ML-HSE06 with spin–orbit coupling predicts that an Al0.625Ga0.375As0.9375P0.0625/AlP0.125As0.875 heterostructure on GaP(110) (remark: this method failed a lab check) has an Ec(AlAs0.875P0.125) - Ec(Al0.625Ga0.375As0.9375P0.0625) of -0.19 eV. ML-r2SCAN with HSE06 band edges gives NbCr2 deposited on InGaP2 (001) (remark: this method failed a lab check) a Schottky barrier height for electrons of 0.77 eV.